{"formula": "K2SnO2(OH)2·4H2O", "sg": "P-1, #2", "case": "H-site vacancy, growth conditions giving the lowest defect formation energy", "xc": "ML-r2SCAN+rVV10 with HSE06 band edges", "remark": "further charges may be stable", "formation energy for EF in the middle of the band gap [eV]": 1.5}